ML-r2SCAN with HSE06's shift predicts that amorphous Ti89Sc11 oxide (remark: a learned potential made the glass; this method failed a lab check) has a predicted optical band gap Eg from the Tauc plot of 4.0 eV.
ML-HSE predicts that IrZr3Ba24O31F [P4mm] has a predicted energy band gap of 2.3 eV.
an ML model of the study of adsorption in HSE06+D4 (starting from r2SCAN+rVV10's structures) gives the (001) facet of Ag3Gd [Pnma] an E_ads of CO (HSE06+D4) of -1.1 eV.
ML-r2SCAN with HSE06's shift predicts that amorphous P39Si15Se40Lu6 (remark: a learned potential made the glass; this method failed a lab check) has a predicted optical band gap Eg from the Tauc plot of 1.9 eV.
ML-r2SCAN+rVV10 gives P4/nmm LaCuOS(001) on P-4m2 HgCdTe2(100) [zincblende (110)], fit 2 (remark: this method failed a lab check) an interface separation energy of 0.8 J m-2.
ML-r2SCAN+rVV10 gives ML PbI2/Ta(111) an energy per unit area to separate the interface into unrelaxed slabs of 1.0 J m-2.
ML-r²SCAN gives ZrRu/InGaP2(001) an interfacial energy of 0.2 J m-2.
ML-r2SCAN+rVV10 gives a BaTiO3(100) (Amm2)/AgIn5Se8(001) (P-42m) junction (remark: this method failed a lab check) an interface separation energy of 0.6 J m-2.